These calculated values have been blurred a little, so none is exact

When C migration by the vacancy mechanism in Y2O3 [Ia-3] (bixbyite, on O's site, paired with a vacancy of O, charge -2) is calculated with approximate HSE06 (remark: At the highest saddle the closed shell isn't the lowest electronic state), the long-range migration barrier (in all three dimensions) is 2.48 eV.